compound; theory; remark; work of separation [J m-2]
P42/nmc HgI2(001) on Pm-3m SrTiO3(100); ML-r2SCAN+rVV10; this method failed a lab check; 0.31
Pnma CaZrO3 (001)/Fd-3m La2Zr2O7 (110); ML-r2SCAN+rVV10; this method failed a lab check; 1.12